Rough figures, taken from calculations and perturbed at random

Formula, Space group, System, Functional, Remark, Result
litharge-type SnO, -, Ga_Sn substitution paired with a tin vacancy, approximate HSE06, -, equilibrium binding energy at the valence band's top 0.83 eV
"Hf0.5Zr0.5O2 in hafnia's polar orthorhombic form, with Hf and Zr in alternate (001) planes", -, fluorine on the oxygen site paired with the zirconium vacancy, approximate HSE06, F_O–v_Zr can rearrange into a lower defect; v_Zr can rearrange into a lower defect, pair binding energy at total charge -3 1.32 eV
h-BN, P63/mmc, Be-on-B substitution and a vacant B site side by side, approximate HSE06, Be_B–v_B(-3) may not be converged; Be_B–v_B can rearrange into a lower defect; v_B can rearrange into a lower defect, binding energy (positive if they attract) (Be_B(-1) + v_B(-2) → Be_B–v_B(-3)) -0.68 eV
monoclinic Ga2O3, -, H atom at an interstitial site beside substitutional S on the O sublattice, approximate HSE06, -, pair binding energy at total charge +1 -0.36 eV
zinc-blende InP, -, O occupying one P site and Si on the In sublattice side by side, approximate HSE06, -, binding energy in the neutral charge state 1.03 eV
zincite (ZnO), -, Na on Zn's site next to interstitial Zn, approximate HSE06, Na_Zn–Zn_i(+1) has rearranged away from the named sites; a level of Na_Zn may be missing, Fermi-level-dependent binding energy at mid-gap 2.1 eV
bulk 2H-MoS2, -, vacancy on the Mo site next to the S vacancy, approximate HSE06, -, binding energy (positive if they attract) (between neutral defects) 1.84 eV
diamond-cubic Ge, Fd-3m, complex of Al on the Ge site and P replacing a Ge atom, approximate HSE06, -, binding energy with the Fermi level at the valence band's top 0.57 eV
wurtzite GaN, P63mc, Be on Ga's site next to Fe on Ga's site, approximate HSE06, -, fixed-charge binding energy for Be_Ga(-1) + Fe_Ga(-1) → Be_Ga–Fe_Ga(-2) -0.1 eV
low quartz (SiO2), -, Zr substituting for Si and As at a site normally held by Si on neighbouring sites, approximate HSE06, the host may rearrange around As_Si–Zr_Si(-1), binding energy (positive if they attract) (As_Si(-1) + Zr_Si(0) → As_Si–Zr_Si(-1)) 0.72 eV
baddeleyite (ZrO2), -, Sc on Zr's site next to interstitial F, approximate HSE06, Sc_Zr–F_i can rearrange into a lower defect; F_i can rearrange into a lower defect, binding energy of the pair in charge state -2 -0.47 eV
diamond cubic Si, -, Pt on Si's site next to interstitial Si, approximate HSE06, Pt_Si–Si_i(0) has rearranged away from the named sites, binding energy (positive if they attract) (Pt_Si(0) + Si_i(0) → Pt_Si–Si_i(0)) 4.23 eV